ML-r2SCAN predicts that LaGeCd in Cmcm has a width of hyperbolic range of 0.000 eV.

ML-r2SCAN gives LiTi4InGaGe5 in I-4m2 an interband ε2 (2 eV) of 20.7.

ML-r2SCAN gives Mg3MnAu4 in P4/mmm a reflectance (633 nm) of 79.4 %.

ML-r2SCAN gives CsRbTlRh3F12 in P3 a hole mass (along c) of 18.7 m_e.

ML-r2SCAN+rVV10 shifted to the HSE06 gap predicts that C10H18CaS5 in P-1 has a Abbe number of 30.0.

ML-r2SCAN gives V2FeIr in Ama2 a states at the Fermi level of 0.681 per eV per atom.

ML-r2SCAN+rVV10 gives a film of palladium monosilicide (011) on indium antimonide (110) an interface dipole of 0.54 eV.

ML-r2SCAN shifted to the HSE06 gap gives CsZnVO4 in Pnma a refractive index at 589 nm (along c) of 1.88.

ML-HSE06+SOC predicts that the Ga0.25In0.75P/AlSb0.125As0.875 heterojunction, strained to Zn0.375Cd0.625Se (001) has an estimated second layer's gap of 1.50 eV.

ML-r2SCAN gives SrZrFe2Zn in Cmmm a daylight through a 10 nm film of 26.4 %.

ML-r2SCAN gives Rb2Zn5As4 in Cmcm a distance to the next conduction band of 0.37 eV.

ML-r2SCAN+rVV10 predicts that chromium(110) on a zinc oxide (10−10) substrate (remark: this method failed a lab check) has a contact angle of 105 degrees.

ML-r2SCAN predicts that Y2AlSb3 in Ccc2 has an elastic constant (C66) of 37.6 GPa.

ML-r2SCAN predicts that NiPd2Se4 in C2/m has a reflectance (633 nm) of 69.9 %.

ML-HSE06+SOC predicts that the Zn0.75Mg0.25O/Ga0.8125Al0.1875N heterojunction, strained to GaN (0001) has an estimated first layer's gap of 3.06 eV.

ML-r2SCAN+rVV10 predicts that a film of PdCoO2(01-15) on BaMoO3(100), lattice match 3 has a contact potential of 1.64 eV.